Approximate values from a learned model (not first-principles results).

With ML-r²SCAN+U, we obtain for Be3Ti4(PO4)6 in P-1, #2 a m_h* of 26.2 m0.

Calculations on Ba3SnGe3Se in Pnma, #62 with ML-DFT (r2SCAN) yield a m_h* of 0.85 m0.

Calculations on Rb2Li2ZrS4 in I4122 with ML-DFT (r2SCAN) yield a m_h* of 1.39 m0.

Calculations on Be2TeSe in Cm, #8 with ML-r²SCAN+rVV10 yield a m_h* of 0.47 m0.